ML estimates for real and hypothetical materials (not simulated directly).

[ML-DFT (r2SCAN)] orthorhombic distrontium divanadate in Pnma: high-frequency dielectric constant = 3.37
[ML-DFT (r2SCAN)] CoAl on ZnS(001): areal energy density of the interface = 1.11 J m⁻²
[ML-DFT (r2SCAN)] AgAlOS in Cc (remark: without LO-TO splitting): top zone-centre optical mode = 752 1/cm
[ML-r2SCAN+rVV10 with HSE06 band edges] rhombohedral dibismuth triselenide in R-3m, Br incorporated on the Se sublattice (BrSe) (remark: further charges may be stable): (+/0) defect level above the top of the valence band = 0.80 eV
[ML-hybrid DFT (HSE06)] TiGe7O16 in P-4: predicted bandgap = 5.78 eV
[an ML model of the study of adsorption in HSE06 (starting from r2SCAN's structures)] orthorhombic Sc2HfRu3 (010) surface in Cmmm: adsorption energy E_ads of H at the HSE06 level = -1.25 eV
[ML-r2SCAN+rVV10] rhombohedral Sr2P2Se6 (0001) surface in R-3: surface energy per unit area = 0.15 J m⁻²
[ML-DFT (r2SCAN)] non-crystalline Ni68W13Zr19 (remark: a learned potential made the glass): volumetric mass density = 10.16 g/cm³
[ML-r2SCAN with HSE06 band edges] monoclinic molybdic anhydride in P21/c, H interstitial defect (H_i) (remark: further charges may be stable): (+/0) defect level above the top of the valence band = 2.78 eV
[ML-hybrid DFT (HSE06)] InGa7As8 in F-43m, Si on Ga's site (remark: further charges may be stable): (+/0) defect level above the top of the valence band = 1.07 eV
[ML-r2SCAN+D4] rhombohedral InSiTe in R-3m: isotope-pure κ_ph at T = 300 K, averaged over directions (BTE, r2SCAN) = 14.2 W m⁻¹ K⁻¹
[ML-DFT (r2SCAN)] monoclinic Cs2PbGe2O6 in P21: bulk elastic modulus = 29.2 GPa